Crystal	Space group	System	Method	Result
Rb2NaGaF6	Fm-3m	at 300 K	ML-r²SCAN	κL (isotopically pure) 2.2 W/(m K)
RaCo2F6	P-31m	at 300 K	ML-r2SCAN+U	κL (isotopically pure) 2.4 W/(m K)
AgCu2PS4	Pmn2_1	at 300 K	ML-r²SCAN	κL (isotopically pure) 1.2 W/(m K)
LiHN3O2	P2_1/c	at 300 K	ML-r²SCAN	κL (isotopically pure) 2.3 W/(m K)
TlTbTe4	P4/nbm	at 300 K	ML-r²SCAN	κL (isotopically pure) 0.6 W/(m K)
CsKGa2O4	Pbca	temperature: 300	ML-r2SCAN+rVV10	Tr(κL)/3 of the isotopically pure material at room temperature (BTE, r2SCAN functional) 1.1 W/(m K)
NaLuPo2	R-3m	at 300 K	ML-r2SCAN+rVV10	κL (isotopically pure) 2.1 W/(m K)
ZnSr2O3	Imm2	temperature: 300	ML-r²SCAN	Tr(κL)/3 of the isotopically pure material at room temperature (BTE, r2SCAN functional) 5 W/(m K)
LuVRh2BiAs	P-4m2	temperature: 300	ML-r²SCAN	Tr(κL)/3 of the isotopically pure material at room temperature (BTE, r2SCAN functional) 7 W/(m K)
BiSbS4	Imma	at 300 K	ML-r²SCAN	κL (isotopically pure) 2.5 W/(m K)
NaCa2IO6	P21/c	at 300 K	ML-r²SCAN	κL (isotopically pure) 2.8 W/(m K)
MgBa2MnO4	I-4	-	ML-r2SCAN+rVV10	Tr(κL)/3 of the isotopically pure material at room temperature (BTE, r2SCAN functional) 2.2 W/(m K)